formula & symmetry & functional & remark & result \\
\hline
Br5NaNp & P3221 & ML-r²SCAN+rVV10 & - & formation energy -1.66 eV per atom \\
Pnma Ni2Si(100) on I4/mcm CuAl2(110) & - & ML-r²SCAN+rVV10 & this method failed a lab check & work of separation 3.77 J/m² \\
amorphous Si84C16 oxide & - & ML-r²SCAN & a learned potential made the glass & static dielectric constant 3.70 \\
Cd3O6U & P21/c & ML-HSE & - & predicted band gap 3.45 eV \\